Neural-network predictions for known or invented materials (not calculations):

| formula | space group | system | method | specific surface energy [J/m^2] |
|---|---|---|---|---|
| MgRh2Ge2 | I4/mmm | (110) surface | ML-r²SCAN | 1.08 |
| In8Mo(AsF6)7F6 | P-1 | (011) surface | ML-r²SCAN | 0.13 |
| Cd2 F10 O2 Rb4 W1 | Pm | (121)-oriented surface | ML-r2SCAN+rVV10 | 0.49 |
| Al38 La30 Pt1 Sr7 | P2/m | (001)-oriented surface | ML-PBEsol | 0.83 |
| B1 Ni1 Ta1 | Pnma | (001)-oriented surface | ML-r²SCAN | 3.48 |
| Cr1 Fe1 Rh14 | P4/mmm | (101)-oriented surface | ML-PBEsol | 2.73 |
| Cs2 Mg1 Pb1 Se4 | C2/c | (100)-oriented surface | ML-r2SCAN+rVV10 | 0.27 |
| Ca1 Hf1 O3 | P4mm | (001)-oriented surface | ML-r²SCAN | 1.05 |
| Be1 Li6 O4 | Pmmn | (021)-oriented surface | ML-r²SCAN | 0.75 |
| La1 Ni2 Pt3 | P6/mmm | (10-11)-oriented surface | ML-r²SCAN | 1.88 |
| B6 Mn7 Si2 | I-4m2 | (116)-oriented surface | ML-r²SCAN | 2.11 |
| N1 Sc3 Ti3 | Fd-3m | (111)-oriented surface | ML-r²SCAN | 1.53 |
| Ge9 Os1 Si6 | P-1 | (001)-oriented surface | ML-r²SCAN | 1.17 |
| NaTi2O4 | Fd-3m | (311) surface | ML-r²SCAN | 0.98 |
| Y16CrW15O48 | C2 | (10-1) surface | ML-r2SCAN+U | 1.63 |
| LuZnAsO | P4/nmm | (102) surface | ML-r²SCAN | 0.79 |
| Ba2 Ge2 N6 Sr3 | C2/c | (30-1)-oriented surface | ML-r²SCAN | 0.78 |
| BaLaZnRuO6 | P1 | (11-1) surface | ML-r²SCAN | 1.13 |
| ZnGa14GeN16 | Pmm2 | (010) surface | ML-r²SCAN | 1.81 |
| LaB2Ge2 | I4/mmm | (103) surface | ML-r²SCAN | 0.67 |
| Al1 Ba1 N1 O1 | Cmce | (021)-oriented surface | ML-r2SCAN+rVV10 | 1.07 |
| As1 K3 O4 | P63mc | (10-10)-oriented surface | ML-r²SCAN | 0.37 |
| N2 Sb1 Th2 | C2/c | (31-1)-oriented surface | ML-r²SCAN | 0.87 |
| Sr2GaSbO6 | R-3 | (10-10) surface | ML-r²SCAN | 1.40 |
| Be1 Ga2 Ge1 N4 | P3m1 | (01-12)-oriented surface | ML-r²SCAN | 1.81 |
| Zr2V3Bi | P63/mmc | (0001) surface | ML-r²SCAN | 1.35 |
| Mn1 Ru1 Sn1 | Pnma | (010)-oriented surface | ML-r²SCAN | 1.34 |
| F6 K5 Mn1 Nb1 O5 Zr1 | P4/nmm | (100)-oriented surface | ML-r2SCAN+U+rVV10 | 0.71 |
| Ag1 Al1 As4 Ge2 | I-4 | (112)-oriented surface | ML-r²SCAN | 0.65 |
| F7 Y3 | Immm | (103)-oriented surface | ML-r2SCAN+rVV10 | 0.67 |
| Ba3 Sc5 | I4/mcm | (100)-oriented surface | ML-r²SCAN | 0.52 |
| S2 Sn1 Te3 | P-3m1 | (0001)-oriented surface | ML-r2SCAN+rVV10 | 0.16 |